Estimated by a model fitted to DFT

{"formula": "ZrW₂(111) [Fd3̄m] on a GaF₃(011̄2) [R3̄c] substrate", "xc": "ML-estimated r2SCAN+rVV10", "remark": "this method failed a lab check: work of separation", "W_sep [J m-2]": 2.4}